Neural-network predictions for possibly hypothetical materials

| Compound | Symmetry | System | Functional | Remark | Result |
|---|---|---|---|---|---|
| ScP on 4H-SiC(000-1) | - | - | ML-r2SCAN with HSE06 band edges | this method failed a lab check | electron barrier 2.12 eV |
| amorphous Sc0.7Ti0.3O1.65 on InSb | - | - | ML-r2SCAN with hybrid band edges | a learned potential made the glass; this method failed a lab check | electron barrier 2.59 eV |
| monoclinic TaNbInC (tantalum niobium indium carbide) | #12 | (201) surface plane | ML-r²SCAN | - | surface energy 1.94 J/m² |
| a-La–Ta–Al–O (13.1 at.% La, 11.3 at.% Ta, 11 at.% Al and 64.5 at.% O) | - | - | an ML model of a learned potential | - | density 6.09 g/cm³ |
| monoclinic MnHVO3 | #14 | - | ML-r2SCAN+U | - | bulk modulus 129 GPa |
| monoclinic Li3Mg2TaO6 (lithium magnesium tantalum oxide) | #12 | - | ML-r²SCAN | - | predicted band gap 4.94 eV |
| orthorhombic ScTbS3 (scandium terbium sulfide) | #36 | N_S | ML-r2SCAN+rVV10 with HSE06 band edges | further charges may be stable; 4f levels left out | transition level above valence band (0/-1) 0.16 eV |
| In0.125Ga0.875As0.3125Sb0.6875/In0.75Ga0.25As0.25P0.75 on In0.625Al0.375P(110) | - | - | ML-HSE06 with spin–orbit coupling | this method failed a lab check | hole barrier from the first layer into the second 1.06 eV |
| Sc5In | Cmmm | (101) surface | an ML model of the study of adsorption in HSE06 (starting from r2SCAN's structures) | - | adsorption energy of OH by HSE06 -2.82 eV |
| Ba2SiO4 | P63 | Si vacancy | ML-HSE | further charges may be stable | transition level above valence band (+1/0) 1.85 eV |
| TiGeF6 | P-1 | at 300 K | ML-r²SCAN | - | isotopically pure lattice thermal conductivity 1.36 W/(m K) |
| trigonal U4OsCI2 | #164 | - | ML-r²SCAN | - | formation energy -0.50 eV per atom |
| La2Bi4BrClO8 | Fdd2 | La vacancy, in the growth that favours it most | ML-r2SCAN with HSE06 band edges | further charges may be stable | formation energy with Fermi level in mid gap 3.53 eV |
| TiRuGe | P4/nmm | - | ML-r²SCAN | - | formation energy -0.63 eV per atom |
| Ca3Ga2Ge3O12 garnet | - | - | ML-r²SCAN | - | static dielectric constant 9.9 |
| C12H10NiN6O3 | P-1 | - | ML-r2SCAN+rVV10 | - | electron effective mass 6.0 electron masses |
| a-Te–Si–Ge–O (22 at.% Te, 8 at.% Si, 3.3 at.% Ge and 66.7 at.% O) | - | - | ML-r2SCAN+rVV10 | a learned potential made the glass | density 4.80 g/cm³ |
| triclinic Cs6La4ScHAu2S9 | #2 | - | ML-r²SCAN | - | mean lattice thermal conductivity with one isotope of each element at 300 K by the Boltzmann equation in r2SCAN 0.76 W/(m K) |
| Te in Ir at 750 K | - | - | ML-r²SCAN | - | free energy of segregation to grain boundaries -1.31 eV |
| tetragonal ordered IrGa0.75Al0.25 | #123 | - | ML-r²SCAN | - | plasma frequency 4.71 eV |
| Cr(110) on top of Zr-terminated ZrB2(0001) (aluminium diboride structure) | - | - | ML-r2SCAN+rVV10 | this method failed a lab check | work of separation 4.30 J/m² |
| a-Al–Ba–Si–O (18.6 at.% Al, 14.9 at.% Ba, 7.9 at.% Si and 58.6 at.% O) | - | - | ML-r2SCAN+rVV10 | a learned potential made the glass | Young's modulus 64 GPa |
| rhombohedral intermetallic Zn6Ru7Be | #148 | - | ML-r²SCAN | - | predicted band gap 0.00 eV |
| monoclinic Ta2MoSe6 (tantalum molybdenum selenide) | #12 | (001) surface plane | ML-RPBE | - | adsorption energy of OH by RPBE 1.03 eV |
| monoclinic CuGa3O6 (copper gallium oxide) | #13 | (20-1) surface plane | ML-RPBE | - | adsorption energy of CO by RPBE -0.58 eV |
| orthorhombic intermetallic HfVCo | #38 | - | ML-GGA-PBEsol | - | phonon-limited resistivity at 300 K 124 μΩ cm |
| cubic RbH (rubidium hydride) | #225 | Li_i | ML-r2SCAN+rVV10 with HSE06 band edges | further charges may be stable | transition level above valence band (+1/0) 3.84 eV |
| amorphous As21Ge37Si13S29 | - | - | an ML model of a learned potential | - | density 3.64 g/cm³ |
| BaMgAu2Sn | I-4m2 | (001) surface | ML-r²SCAN | - | surface energy 0.77 J/m² |
| monoclinic Sc9O3N7 | #8 | - | ML-DD-r2SCANH with spin-orbit coupling | - | predicted band gap 1.95 eV |
| a-La–Si–Sr–Y–O–N (20.8 at.% La, 12.8 at.% Si, 4 at.% Sr, 2.4 at.% Y, 51 at.% O and 9 at.% N) | - | - | ML-r²SCAN | a learned potential made the glass | predicted gap with tail states 3.31 eV |
| interface of Al0.9375In0.0625As with Si (substrate: Ge(110)) | - | - | ML-HSE06 with spin–orbit coupling | this method failed a lab check | electron barrier from the first layer into the second -0.45 eV |